Estimated by a model fitted to DFT

| compound | theory | work of separation [J/m²] |
|---|---|---|
| bcc tantalum(110) with an orthorhombic platinum monogermanide (011) overlayer | estimated r²SCAN+rVV10 | 3.68 |